Every entry in this file is a machine-learned estimate of what the listed functional would return, not a calculated or measured result. Some random noise has been added.

Here the neutral-pair binding energy (positive when the pair is more stable than its separate neutral parts) for Ni at an interstitial site and substitutional Cu on the Be site side by side in BeO is given by ML-estimated HSE06 as 7.2 eV.
The ML-estimated HSE06 result for the binding energy (cost of moving the two defects far apart, all species neutral) of a single S interstitial directly beside Br substituting for O in wurtzite BeO is 4.05 eV.
Using ML-estimated HSE06, we find that the pair binding energy for a single Ca atom replacing Si with H on the O sublattice as its nearest neighbour in ZrSiO4 (remark: all defects neutral) is 2.5 eV.
System: the Mo interstitial in the first coordination shell of the C-on-N substitution in Si2N2O (Cmc21); functional: ML-estimated HSE06; neutral-state binding energy: 5.3 eV.
For a system consisting of H on the F sublattice and one Sc atom in an interstitial position on neighbouring sites in CaF2, the ML-estimated HSE06 pairing energy (isolated neutral defects minus neutral pair, positive if bound) is 3.5 eV.
Entry for a pair of adjacent defects in quartz-type GeO2 comprising W substituting for Ge and the Br-on-O substitution (remark: all defects neutral): ML-estimated HSE06 pairwise binding energy = about 3.1 eV.
The short answer is that the ML-estimated HSE06 pair dissociation energy (energy needed to split the neutral pair into isolated neutral defects) for a defect pair in zinc-blende ZnTe with one Ta atom in an interstitial position next to Sb at a site normally held by Te is 2.43 eV.
